At the ML-r2SCAN+rVV10 and r2SCAN level, Al2Ag2TeO3 in C2, monoclinic shows a combined IR intensity of all vibrational modes of 4719 km/mol.

At the ML-PBEsol+U level, Sn4La3CaS12 in Cm, monoclinic shows a combined IR intensity of all vibrational modes of 9364 km/mol.

At the ML-r2SCAN+rVV10 and r2SCAN level, Rb4K3Cs2I9 in Pnma, orthorhombic shows a combined IR intensity of all vibrational modes of 771 km/mol.

At the ML-r2SCAN and HSE06 level, Cu3ZnLi3K3Cl2O6 in Cm, monoclinic shows a combined IR intensity of all vibrational modes of 6018 km/mol.

According to ML-r2SCAN+U and PBEsol+U, MnSbVSe4 in Cm has a combined IR intensity of all vibrational modes of 2092 km/mol.

According to ML-r2SCAN+rVV10 and r2SCAN, PbSbS4 in P-1, triclinic has a combined IR intensity of all vibrational modes of 2442 km/mol.

At the ML-r2SCAN+U and HSE06 level, Sr2IrSbO6 in Fm-3m shows a combined IR intensity of all vibrational modes of 8406 km/mol.

According to ML-r2SCAN meta-GGA, SrCaGa4O8 in P21/c has a combined IR intensity of all vibrational modes of 7428 km/mol.

At the ML-r2SCAN meta-GGA level, Mg4P6ON12 in I-43m, cubic shows a combined IR intensity of all vibrational modes of 27021 km/mol.

According to ML-r2SCAN+rVV10 and r2SCAN, MgHgS2 in Cm has a combined IR intensity of all vibrational modes of 1355 km/mol.

According to ML-r2SCAN meta-GGA, WScLaO6 in P312, trigonal has a combined IR intensity of all vibrational modes of 12113 km/mol.

According to ML-r2SCAN meta-GGA, BaMg5O6 in Pm has a combined IR intensity of all vibrational modes of 7288 km/mol.